* Ca4SnS5 [I4], (120)-oriented surface, from the bulk band edges: ML-HSE ionization potential 4.51 eV
* BaSbSe2F [P-1], (012)-oriented surface, from the bulk band edges: ML-HSE ionization potential 5.41 eV
* HfSn2O4 [P42/mbc], (100)-oriented surface, from the bulk band edges: ML-r²SCAN ionization potential 4.91 eV
* KAg2AlF6 [P-1], (1-12) surface, from the bulk band edges: ML-r²SCAN ionization potential 6.39 eV
* Ba3Mg2Cd4As4P2O24 [R-3], (12-32)-oriented surface, from the bulk band edges: ML-HSE ionization potential 7.82 eV
* BiF5 [Pm], (100)-oriented surface, from the bulk band edges: ML-r2SCAN+U+rVV10 ionization potential 11.00 eV
* Mg3TeSe2 [Fdd2], (100)-oriented surface, from the bulk band edges: ML-r2SCAN+rVV10 ionization potential 6.28 eV
* InGaAs2 [P-4m2], (001)-oriented surface, from the bulk band edges: ML-r2SCAN+rVV10 ionization potential 4.76 eV
* C19H14IN [P-1], (212)-oriented surface, from the bulk band edges: ML-r²SCAN ionization potential 5.40 eV
* CaZrTeO6 [P-1], (110) surface, from the bulk band edges: ML-r2SCAN+U ionization potential 7.46 eV
* Zn4Nb6N12S [I-43m], (100)-oriented surface, from the bulk band edges: ML-r²SCAN ionization potential 5.61 eV
* Pt2AuF5 [C2/m], (201)-oriented surface, from the bulk band edges: ML-r²SCAN ionization potential 6.60 eV
* RbBe2B3O7 [C2/c], (001)-oriented surface, from the bulk band edges: ML-HSE ionization potential 7.29 eV
* RaVO2(AsO4) [P-1], (111)-oriented surface, from the bulk band edges: ML-r²SCAN ionization potential 7.44 eV
* Li4Sc3SbS8 [R-3m], (01-18)-oriented surface, from the bulk band edges: ML-HSE ionization potential 5.16 eV
* MgNiO3 [R-3], (01-12) surface, from the bulk band edges: ML-r2SCAN+U ionization potential 6.75 eV
* TlLaS2 [R-3m], (10-11)-oriented surface, from the bulk band edges: ML-r2SCAN+rVV10 ionization potential 4.75 eV
* K4SnSe4 [P-43n], (110) surface, from the bulk band edges: ML-r2SCAN+rVV10 ionization potential 4.18 eV
* C6H8O6 [P21], (10-1)-oriented surface, from the bulk band edges: ML-HSE ionization potential 7.58 eV
* RbAgTe [Pmma], (012)-oriented surface, from the bulk band edges: ML-r²SCAN ionization potential 4.20 eV
* Sr2Ge [Pnma], (001)-oriented surface, from the bulk band edges: ML-r²SCAN ionization potential 2.44 eV
* KCuO [I4/mmm], (001)-oriented surface, from the bulk band edges: ML-HSE ionization potential 4.06 eV
* Ni3ZrO5 [Cmcm], (130)-oriented surface, from the bulk band edges: ML-r2SCAN+U ionization potential 4.99 eV
* Sr2SnSbP [P21/m], (101)-oriented surface, from the bulk band edges: ML-HSE ionization potential 3.44 eV
* TlIn4S5Br [Pmn21], (010)-oriented surface, from the bulk band edges: ML-r2SCAN+rVV10 ionization potential 6.11 eV
* SrCo2O4 [I41/a], (110)-oriented surface, from the bulk band edges: ML-r²SCAN ionization potential 4.41 eV
* CaNi(CO3)2 [R-3], (12-32) surface, from the bulk band edges: ML-HSE ionization potential 7.62 eV
* BiGa2AlO6 [C2/c], (100)-oriented surface, from the bulk band edges: ML-r²SCAN ionization potential 6.65 eV
* NaVO3 [Pnma], (100)-oriented surface, from the bulk band edges: ML-r2SCAN+rVV10 ionization potential 7.27 eV
* GaSb [F-43m], (100) surface, from the bulk band edges: ML-HSE ionization potential 4.58 eV
* CaNb2V2O11 [R-3m], (01-12)-oriented surface, from the bulk band edges: ML-HSE ionization potential 9.95 eV
* RaMgOF4 [Fdd2], (011)-oriented surface, from the bulk band edges: ML-r2SCAN+U ionization potential 6.71 eV